Pb(100)/1L GeS junction | ML-r2SCAN+rVV10 with HSE06 band edges (remark: this method failed a lab check) | Φ_Bn 0.88 eV
Ta(111)/1L Bi2Se3 junction | ML-r2SCAN+rVV10 with HSE06 band edges (remark: this method failed a lab check) | Φ_Bn -0.42 eV
graphite/1L MoTe2 junction | ML-r2SCAN+rVV10 with HSE06 band edges (remark: this method failed a lab check) | Φ_Bn 0.85 eV
monolayer MoSi2N4 on Al(100) | ML-r2SCAN+rVV10 with HSE06 band edges (remark: this method failed a lab check) | Φ_Bn 0.65 eV
As(01-12)/1L SnS2 junction | ML-r2SCAN+rVV10 with HSE06 band edges (remark: this method failed a lab check) | Φ_Bn 0.22 eV
TaC(100)/1L PtS2 junction | ML-r2SCAN+rVV10 with HSE06 band edges (remark: this method failed a lab check) | Φ_Bn 0.75 eV
monolayer MoTe2 on Ag(110) | ML-r2SCAN+rVV10 with HSE06 band edges (remark: this method failed a lab check) | Φ_Bn 0.40 eV
Bi(01-12)/1L antimonene junction | ML-r2SCAN+rVV10 with HSE06 band edges (remark: this method failed a lab check) | Φ_Bn 0.72 eV